{"compound": "Ba9Si3Ag6Se10S8", "space_group": "P1", "method": "ML-r²SCAN+rVV10", "remark": "without LO-TO splitting", "maximum zone-center phonon frequency (no LO-TO splitting) [cm-1]": 513}
{"compound": "hexagonal MoW2S6", "space_group": "P-6m2, no. 187", "method": "ML-r²SCAN+rVV10", "remark": "without LO-TO splitting", "maximum zone-center phonon frequency (no LO-TO splitting) [cm-1]": 468}
{"compound": "tetragonal GaBeSiN3", "space_group": "I-42d, no. 122", "method": "ML-r²SCAN", "remark": "without LO-TO splitting", "maximum zone-center phonon frequency (no LO-TO splitting) [cm-1]": 894}
{"compound": "monoclinic SnCdMgNaP5", "space_group": "P21/c, no. 14", "method": "ML-HSEsol", "remark": "without LO-TO splitting", "maximum zone-center phonon frequency (no LO-TO splitting) [cm-1]": 439}
{"compound": "Ba4CaO5", "space_group": "I4/m", "method": "ML-PBE0", "remark": "without LO-TO splitting", "maximum zone-center phonon frequency (no LO-TO splitting) [cm-1]": 360}
{"compound": "trigonal GeTe2 (germanium ditelluride)", "space_group": "P-3m1, no. 164", "method": "ML-r²SCAN+rVV10", "remark": "without LO-TO splitting", "maximum zone-center phonon frequency (no LO-TO splitting) [cm-1]": 192}
{"compound": "monoclinic FeMnNiSe3", "space_group": "P21/m, no. 11", "method": "ML-r²SCAN+rVV10", "remark": "without LO-TO splitting", "maximum zone-center phonon frequency (no LO-TO splitting) [cm-1]": 288}
{"compound": "orthorhombic Ga3RbTe4", "space_group": "Pbam, no. 55", "method": "ML-r²SCAN+rVV10", "remark": "without LO-TO splitting", "maximum zone-center phonon frequency (no LO-TO splitting) [cm-1]": 256}
{"compound": "Sr3CuFe2O8", "space_group": "Pmm2", "method": "ML-r²SCAN+U", "remark": "without LO-TO splitting", "maximum zone-center phonon frequency (no LO-TO splitting) [cm-1]": 614}
{"compound": "orthorhombic Li6SbN", "space_group": "Cmme, no. 67", "method": "ML-r²SCAN", "remark": "without LO-TO splitting", "maximum zone-center phonon frequency (no LO-TO splitting) [cm-1]": 653}
{"compound": "tetragonal Sr4As2S", "space_group": "I-42d, no. 122", "method": "ML-r²SCAN", "remark": "without LO-TO splitting", "maximum zone-center phonon frequency (no LO-TO splitting) [cm-1]": 208}
{"compound": "tetragonal CaRb2O2", "space_group": "I4/mmm, no. 139", "method": "ML-r²SCAN", "remark": "without LO-TO splitting", "maximum zone-center phonon frequency (no LO-TO splitting) [cm-1]": 489}
{"compound": "trigonal CaGd3O", "space_group": "P31m, no. 157", "method": "ML-r²SCAN", "remark": "without LO-TO splitting", "maximum zone-center phonon frequency (no LO-TO splitting) [cm-1]": 319}
{"compound": "hexagonal Sn3Pt2RhY3", "space_group": "P-62m, no. 189", "method": "ML-r²SCAN", "remark": "without LO-TO splitting", "maximum zone-center phonon frequency (no LO-TO splitting) [cm-1]": 197}
{"compound": "tetragonal GaAsO4 (gallium arsenate)", "space_group": "I-4, no. 82", "method": "ML-r²SCAN", "remark": "without LO-TO splitting", "maximum zone-center phonon frequency (no LO-TO splitting) [cm-1]": 928}
{"compound": "ScSi3N5", "space_group": "I4/m", "method": "ML-r²SCAN", "remark": "without LO-TO splitting", "maximum zone-center phonon frequency (no LO-TO splitting) [cm-1]": 1131}
{"compound": "monoclinic FrNdC2O6", "space_group": "C2/c, no. 15", "method": "ML-r²SCAN", "remark": "without LO-TO splitting", "maximum zone-center phonon frequency (no LO-TO splitting) [cm-1]": 1536}
{"compound": "triclinic InGa3Pr2N6", "space_group": "P1, no. 1", "method": "ML-GGA-PBEsol", "remark": "without LO-TO splitting", "maximum zone-center phonon frequency (no LO-TO splitting) [cm-1]": 674}
{"compound": "tetragonal V6Er3NaS12", "space_group": "P-4, no. 81", "method": "ML-r²SCAN+rVV10", "remark": "without LO-TO splitting", "maximum zone-center phonon frequency (no LO-TO splitting) [cm-1]": 386}
{"compound": "rhombohedral NiLa2Ba2Te2O12", "space_group": "R-3, no. 148", "method": "ML-r²SCAN+U", "remark": "without LO-TO splitting", "maximum zone-center phonon frequency (no LO-TO splitting) [cm-1]": 720}
{"compound": "orthorhombic BiBO3 (bismuth orthoborate)", "space_group": "Pbcm, no. 57", "method": "ML-r²SCAN", "remark": "without LO-TO splitting", "maximum zone-center phonon frequency (no LO-TO splitting) [cm-1]": 1320}
{"compound": "rhombohedral Ag6SrF8", "space_group": "R-3, no. 148", "method": "ML-r²SCAN", "remark": "without LO-TO splitting", "maximum zone-center phonon frequency (no LO-TO splitting) [cm-1]": 368}
{"compound": "orthorhombic CaGdAlO4 (CALGO)", "space_group": "Aem2, no. 39", "method": "ML-r²SCAN", "remark": "without LO-TO splitting", "maximum zone-center phonon frequency (no LO-TO splitting) [cm-1]": 761}
{"compound": "monoclinic Li2BaSe4", "space_group": "P21/m, no. 11", "method": "ML-r²SCANh", "remark": "without LO-TO splitting", "maximum zone-center phonon frequency (no LO-TO splitting) [cm-1]": 348}
{"compound": "PtTi4O10", "space_group": "I41/a", "method": "ML-r²SCAN", "remark": "without LO-TO splitting", "maximum zone-center phonon frequency (no LO-TO splitting) [cm-1]": 816}
{"compound": "monoclinic C13H7Cl2FO2", "space_group": "P21, no. 4", "method": "ML-r²SCAN+rVV10", "remark": "without LO-TO splitting", "maximum zone-center phonon frequency (no LO-TO splitting) [cm-1]": 2998}
{"compound": "monoclinic Pb2Bi9La3O24", "space_group": "C2/c, no. 15", "method": "ML-r²SCAN", "remark": "without LO-TO splitting", "maximum zone-center phonon frequency (no LO-TO splitting) [cm-1]": 611}
{"compound": "trigonal Ba3Ga3TaSi2O14 (BTGS)", "space_group": "P321, no. 150", "method": "ML-r²SCANh", "remark": "without LO-TO splitting", "maximum zone-center phonon frequency (no LO-TO splitting) [cm-1]": 1002}
{"compound": "rhombohedral Sn3Th2RbSb7", "space_group": "R3, no. 146", "method": "ML-r²SCAN+rVV10", "remark": "without LO-TO splitting", "maximum zone-center phonon frequency (no LO-TO splitting) [cm-1]": 175}
{"compound": "tetragonal Li3NbO4 (lithium orthoniobate)", "space_group": "I4/mmm, no. 139", "method": "ML-r²SCANh", "remark": "without LO-TO splitting", "maximum zone-center phonon frequency (no LO-TO splitting) [cm-1]": 692}
{"compound": "cubic PtFe3", "space_group": "Pm-3n, no. 223", "method": "ML-r²SCAN", "remark": "without LO-TO splitting", "maximum zone-center phonon frequency (no LO-TO splitting) [cm-1]": 287}
{"compound": "orthorhombic Ti2AgNdO6", "space_group": "Pmc21, no. 26", "method": "ML-HSE", "remark": "without LO-TO splitting", "maximum zone-center phonon frequency (no LO-TO splitting) [cm-1]": 830}